Estimated by a model fitted to DFT

sinoite (Si2N2O), 1NN complex of a single Si vacancy with a single Cl atom replacing O by surrogate HSE06 → binding energy of the -1 complex 4.61 eV
HfO2 (space group Pca21), Ni at an interstitial site immediately neighbouring Nb occupying one Hf site by ML-HSE06 (remark: shallow levels aren't counted) → E(0/-1) − E_VBM 4.38 eV
sphalerite ZnTe, vacancy left by a missing Te atom directly beside the Sn-on-Zn substitution by ML-predicted HSE06 (remark: shallow levels aren't counted) → +2/0 level, VBM-referenced 1.01 eV
ceria (CeO2) (space group Fm-3m), complex of Al substituting for Ce and substitutional Ce on the O sublattice by ML-HSE06 (remark: shallow levels aren't counted) → ε(0/-1) referenced to the valence band edge 3.4 eV
zinc-blende ZnSe, Cr interstitial [0] by estimated HSE06 → kinetic barrier to long-range diffusion 0.6 eV
SiC (space group P63mc), Lu migration by the vacancy mechanism, 4H, on C's site, paired with a vacancy of C, charge +1 by surrogate r2SCAN → long-range migration barrier 5.81 eV
quartz-type GeO2, complex of boron substituting for germanium and a F_i interstitial by estimated HSE06 → energy lowering upon pairing, B_Ge(0) + F_i(+1) → B_Ge–F_i(+1) 1.4 eV
wurtzite AlN (space group P63mc), interstitial Al next to a vacant N site by ML-HSE06 → equilibrium binding energy at the conduction band's bottom 4.02 eV
monoclinic ZrO2, copper interstitial beside a chlorine atom occupying an oxygen site by ML-HSE06 → association energy for Cl_O(+1) + Cu_i(-1) → Cl_O–Cu_i(0) 0.75 eV
β-Ga2O3, Ga vacancy and the N interstitial on neighbouring sites by ML-predicted HSE06 → binding energy (Fermi level at mid-gap) 3.53 eV
B4 ZnO, one B atom in place of a host Zn atom paired with Na on the Zn sublattice at nearest-neighbour distance by ML-predicted HSE06 → binding energy evaluated at the valence band's top 0.79 eV
tetragonal rutile SnO2, Cu atom occupying a Sn site next to an extra, interstitial H atom by ML-HSE06 → binding energy of the neutral pair 3.16 eV
Al (space group Fm-3m), vacancy-mediated Fe diffusion, fcc, on Al's site, paired with a vacancy of Al by surrogate r2SCAN → long-range migration barrier 1.09 eV
hexagonal GaN, substitutional P on the Ga site next to Al on the Ga sublattice by ML-HSE06 → binding energy of the 0 complex 0.1 eV
zinc-blende GaP, interstitial Ni atoms with charge +1 by surrogate r2SCAN → hopping barrier for long-range diffusion 0.39 eV
α-quartz SiO2, interstitial P in charge state +5 by estimated r2SCAN → diffusion barrier 1.44 eV